Machine-learning estimates, not calculations

| Crystal | Theory | Work of separation (WoS) [J/m2] |
|---|---|---|
| Fd-3m LaNi2(100) on Cmc21 MoP2(010) | ML-predicted r2SCAN+rVV10 | 3.2 |